Estimates, from a fitted model

Table. ML-estimated bulk modulus B [GPa].
Mn2Mo3N (manganese molybdenum nitride): 239
CdNb0.05C0.95O3: 99
LaTe0.01S0.99: 88
Ta2O (tantalum oxide): 271
Na2Ce(IO4)2 (space group P21/c, No. 14): 40.7
TaSbCr2O8 (space group P42/mnm): 194
In0.75O0.25 (indium oxide) (space group Fm-3m, No. 225): 54
Zn0.78Fe0.22Se: 59
Mg0.2Ba0.8Cr2O4 (magnesium barium chromium oxide): 130
HoPd3B0.4656C0.0144: 155
SrTiSiS5: 45.4
Sb0.75As0.25: 42.2
Al4GeC4 (space group P63mc, No. 186): 167
Mg(SeH)2: 17.6
Ti0.86Al0.04V0.04Co0.06 intermetallic (space group P63/mmc, No. 194): 110
Ti(SO4)2: 46.6